According to ML-r2SCAN+rVV10, RbMn3Fe2Ge2Te8 (space group C2/m) (temperature: 300) has a direction-averaged phonon thermal conductivity of the isotopically pure crystal at room temperature from the Boltzmann transport equation with r2SCAN of 0.53 W m-1 K-1.
At the ML-r2SCAN level, Sr8Ta14MoTcO48 (space group P312) (remark: without LO-TO splitting) shows a highest-frequency Γ mode without LO–TO splitting of 831 1/cm.
At the ML-r2SCAN level, amorphous SnO2-GeO2-ZnO (molar ratio 59:28:13) (remark: a learned potential made the glass) shows a static relative permittivity ε_r of 13.0.
According to ML-HSE06, Mg2CdSSe2 (110) (space group Cmc21) (from the bulk band edges) has a VBM depth below vacuum of 6.90 eV.